Estimates for ideal, clean interfaces

[estimated r2SCAN+rVV10] tetragonal NbPd₃(001)/cubic LuRh₂(100): interfacial work of separation = 4.52 J/m^2
[estimated r2SCAN+rVV10] Fm-3m ThO2(110) on Pbam Ca2SnO4(101): interfacial work of separation = 1.41 J/m^2
[estimated r2SCAN+rVV10] cubic Nb₃Sn(100)/tetragonal Hf₂Ge(101): interfacial work of separation = 3.75 J/m^2
[estimated r2SCAN+rVV10] cubic TiN(100)/MoSi2-type TaNi₂(110): interfacial work of separation = 2.62 J/m^2
[estimated r2SCAN+rVV10] hexagonal WN(0001)/tetragonal TiH₂(112): interfacial work of separation = 3.87 J/m^2
[estimated r2SCAN+rVV10] cubic TaN(100)/hexagonal LaGa₂(0001): interfacial work of separation = 1.98 J/m^2
[estimated r2SCAN+rVV10] Pu2C3-type Y₂C₃(100)/perovskite KMgH₃(100) (remark: this method failed a lab check: work of separation): interfacial work of separation = 0.79 J/m^2
[estimated r2SCAN+rVV10] Im-3m Cr(100) on P63/mmc Ti(0001): interfacial work of separation = 3.56 J/m^2
[estimated r2SCAN+rVV10] hexagonal BaAgP(101̄0)/rhombohedral Ca₂PI(101̄4): interfacial work of separation = 0.93 J/m^2
[estimated r2SCAN+rVV10] TaN(112̄0) (P6̄2m)/PbFCl-type NdSF(001) (remark: this method failed a lab check: work of separation): interfacial work of separation = 0.55 J/m^2
[estimated r2SCAN+rVV10] hexagonal MoTe₂(0001)/orthorhombic AlGaN₂(010) [wurtzite (10-10)]: interfacial work of separation = 0.5 J/m^2
[estimated r2SCAN+rVV10] zircon-type TaBO₄(110)/orthorhombic GeSe(100): interfacial work of separation = 0.2 J/m^2